Machine-learning estimates, not calculations

ML-predicted r2SCAN+rVV10 gives the SrPd₂(100) (Fd-3m)/LaRh(001) (Cmcm) interface an interface separation energy of 2.22 J/m2.
ML-predicted r2SCAN+rVV10 predicts that the ScVO₄(100) (I4₁/amd)/SrO₂(001) (I4/mmm) interface has an interface separation energy of 0.44 J/m2.